Within ML-r²SCAN+rVV10, averaged at 300 K, Ba2Sr2ZrGeO8 (Fd-3m) is found to have a mean hole effective mass mh* of 2.23 mₑ.

Within ML-r²SCAN, orthorhombic ZnBeS2 (Pca2_1, #29) is found to have a valence-band hole effective mass of 0.92 mₑ.